Cs2CaFe(CO)6 (space group Pnma, No. 62) by ML-r2SCAN => ε(0) 6.34
Al2GaFe3Co3O12 (space group P-1, No. 2) by ML-r²SCAN+U and HSE06 => ε(0) 12.6